Estimates from a network trained on simulations for materials that may not exist.

According to ML-r²SCAN+rVV10, LaDyBi2 (space group Ibca) has a real part of the dielectric function at 633 nm of 9.3.

According to ML-DFT-r2SCAN, Y2MgRh4Ga3 (space group P-4m2) has a real part of the dielectric function at 633 nm of -3.2.

At the ML-DFT-r2SCAN level, Sc6S2TeSe3 (space group C2/m) shows a real part of the dielectric function at 633 nm of -3.6.

At the ML-DFT-r2SCAN level, HfTiP (hafnium titanium phosphide) (space group I4/mmm) shows a real part of the dielectric function at 633 nm of 0.3.

According to ML-DFT-r2SCAN, Na2AuGe (space group R-3m) has a real part of the dielectric function at 633 nm of -1.4.

According to ML-DFT-r2SCAN, intermetallic PdRh2In (space group Fm-3m) has a real part of the dielectric function at 633 nm of -8.1.

According to ML-DFT-r2SCAN, Sc2MgSi2 (space group Cmmm) has a real part of the dielectric function at 633 nm of 3.8.

According to ML-r²SCAN+rVV10, Ca2YSe3 (calcium yttrium selenide) (space group P-3m1) has a real part of the dielectric function at 633 nm of 1.6.